These calculated values have been blurred a little, so none is exact

Within approximate hybrid DFT (HSE06), the hydrogen–nitrogen complex (H$_{\mathrm{i}}$–N$_{\mathrm{O}}$) in rutile germanium(IV) oxide (remark: N_O–H_i(+6) can rearrange into a lower defect; N_O–H_i(+6) may not be converged; N_O–H_i(+4) may not be converged; the host may rearrange around N_O–H_i(+6)) is found to have a (6+/4+) charge transition level above the VBM of 0.23 eV.
The hafnium–carbon complex (HfSi–CO) in quartz (silicon(IV) oxide) in P3$_{2}$21 was studied in approximate hybrid DFT (HSE06) (remark: C_O–Hf_Si(-1) has rearranged away from the named sites), where its (0/-) charge transition level above the VBM equals 4.28 eV.
Within approximate hybrid DFT (HSE06), the oxygen–gallium complex (O$_{\mathrm{i}}$–Ga$_{\mathrm{Si}}$) in 4H-carborundum is found to have a (0/-) charge transition level above the VBM of 1.6 eV.
Within approximate hybrid DFT (HSE06), Sn on Hf's site next to interstitial O in monoclinic HfO2 in P21/c is found to have a (2+/+) charge transition level above the VBM of 0.98 eV.